Output of a DFT surrogate for known or invented materials (not calculations).

## Sr2Y6TaO5 [P31m]
ML-r2SCAN results
longitudinal wave speed cL: 5.10 km s⁻¹